{"compound": "CsRbAgBi", "space_group": "P21/m", "method": "ML-DFT-r2SCAN", "high-frequency dielectric constant ε∞ (r2SCAN)": 7.08}
{"compound": "amorphous Te63S26Ag11", "method": "ML-r²SCAN+rVV10", "remark": "a learned potential made the glass", "density [g/cc]": 5.51}
{"compound": "Si0.9375Sn0.0625/Ge on Si(001)", "method": "ML-HSE06 + spin-orbit coupling", "remark": "this method failed a lab check", "valence band step from Ge to Si0.9375Sn0.0625 [eV]": -0.79}
{"compound": "Fe10TiY (1 1 0) surface", "space_group": "Pmmm", "method": "ML-DFT-r2SCAN", "WF [eV]": 3.77}
{"compound": "amorphous S56Ge27As17", "method": "ML-r²SCAN+D3", "remark": "a learned potential made the glass", "per-atom formation energy [eV per atom]": -0.18}
{"compound": "In0.9375Ga0.0625As0.9375Sb0.0625/In0.5Al0.5As0.75Sb0.25 heterojunction grown on InP(001)", "method": "ML-HSE06 + spin-orbit coupling", "remark": "this method failed a lab check", "conduction band step from In0.9375Ga0.0625As0.9375Sb0.0625 to In0.5Al0.5As0.75Sb0.25 [eV]": 0.76}
{"compound": "F6PtZn", "space_group": "R-3", "system": "Mn dopant on a Pt site, at the chemical potential limit most favorable to the defect", "method": "ML-r²SCAN with HSE06 band edges", "remark": "further charges may be stable", "E_form (EF at midgap) [eV]": 0.09}
{"compound": "B12Ti5 (10-10) surface", "space_group": "P6/mmm", "method": "ML-DFT-r2SCAN", "WF [eV]": 4.21}
{"compound": "Cd2Si2SbAs3", "space_group": "C2", "system": "(100) surface, from the bulk band edges", "method": "ML-DFT-HSE06", "VBM depth below vacuum [eV]": 5.22}
{"compound": "Bi2GaHf6Zr3 (1 1 -1) surface", "space_group": "P1", "method": "ML-DFT-r2SCAN", "WF [eV]": 3.61}
{"compound": "LaInO3/CaHfO3 on SrTiO3(001)", "method": "an ML model of a dielectric-dependent hybrid + spin-orbit coupling", "remark": "this method failed a lab check", "valence band step from CaHfO3 to LaInO3 [eV]": 0.69}
{"compound": "Ga3SbY2", "space_group": "Amm2", "method": "ML-r²SCAN+rVV10", "bulk modulus K [GPa]": 74}
{"compound": "R-3m Bi2Te3(0001)/Fm-3m BaF2(111) junction", "method": "ML-r²SCAN+rVV10 with HSE06 band edges", "valence band step from BaF2 to Bi2Te3 [eV]": 3.73}
{"compound": "P63/mmc Mo2GaC(10-10) on P3221 SiO2(10-11), fit 2", "method": "ML-r²SCAN+rVV10", "remark": "this method failed a lab check", "separation work [J/m²]": 1.90}
{"compound": "BGd (10-14) surface", "space_group": "R-3m", "method": "ML-r²SCAN+rVV10", "WF [eV]": 2.91}
{"compound": "amorphous Mg0.66Si0.31Ti0.03O0.79N0.37", "method": "ML-DFT-r2SCAN", "remark": "a learned potential made the glass", "per-atom formation energy [eV per atom]": -2.28}
{"compound": "In0.375Ga0.625As0.8125Sb0.1875/In0.5Al0.5Sb heterojunction grown on In0.25Al0.75Sb(001)", "method": "ML-HSE06 + spin-orbit coupling", "remark": "this method failed a lab check", "valence band step from In0.5Al0.5Sb to In0.375Ga0.625As0.8125Sb0.1875 [eV]": 0.04}
{"compound": "scandium arsenide", "space_group": "Fm-3m", "method": "ML-DFT-r2SCAN", "resistivity ρ at 300 K [μΩ·cm]": 17.9}
{"compound": "Ba0.5Pb0.5SnO3/PbSnO3 on PbSnO3(001)", "method": "an ML model of a dielectric-dependent hybrid + spin-orbit coupling", "remark": "this method failed a lab check", "valence band step from PbSnO3 to Ba0.5Pb0.5SnO3 [eV]": -0.52}
{"compound": "C2/m Ni3Sn4(001) on I4/mcm Zr2Si(001)", "method": "ML-r²SCAN+rVV10", "remark": "this method failed a lab check", "separation work [J/m²]": 3.24}
{"compound": "BaIn2Se4", "space_group": "Fddd", "method": "ML-r²SCANh", "total (electronic + ionic) dielectric constant": 9.9}
{"compound": "ORaSb2Sc2", "space_group": "P-3m1", "method": "ML-r²SCAN+rVV10", "E_f [eV per atom]": -1.82}
{"compound": "amorphous Si92Zr8 oxynitride with 63% N", "method": "ML-r²SCAN+rVV10", "remark": "a learned potential made the glass", "energy of formation ΔEf [eV per atom]": -1.73}
{"compound": "Fm-3m Al(110)/Fd-3m Gd2Sn2O7(110)", "method": "ML-r²SCAN+rVV10 with HSE06 band edges", "remark": "this method failed a lab check; 4f levels left out", "n-type SBH [eV]": 0.85}